Estimates, from a fitted model

For each compound: ML-estimated band gap [electron-volts]; ML-estimated volume per atom [Å³ per atom]
MnZn0.6Cd0.4Te2 = 2.10, 31
lithium silver hafnium sulfide (LiAg<sub>3</sub>HfS<sub>4</sub>) = 2.28, 22
strontium barium tin selenide (SrBaSnSe<sub>4</sub>) [Fdd2, orthorhombic] = 2.13, 32
H<sub>2</sub>TeBr<sub>6</sub> [P4/mnc, tetragonal] = 2.50, 28
Ba<sub>2</sub>AlSbSe<sub>5</sub> = 2.07, 29
Co<sub>2</sub>SiCl<sub>4</sub>O<sub>14</sub> = 4.38, 13.7
thulium indium oxide (TmInO<sub>3</sub>) = 3.75, 13.7
cadmium zinc telluride (Cd<sub>0.37</sub>Zn<sub>0.63</sub>Te) = 1.96, 30
Sr<sub>3</sub>Si<sub>3</sub>B<sub>2</sub>O<sub>12</sub> = 7.15, 12.0
KTbTe4 = 0.92, 34
MgAg2SnS4 [I-4] = 2.18, 23
AgCu<sub>2</sub>AsS<sub>4</sub> = 1.48, 19.6
KFe<sub>1.06</sub>S<sub>0.94</sub>O<sub>6</sub> = 1.63, 14.1
Sr5Ti2N6 = 2.08, 17.7
Ce4Si2S3Te7 = 1.37, 29
Li<sub>1.1</sub>ZnCu<sub>0.9</sub>SnS<sub>4</sub> = 1.90, 21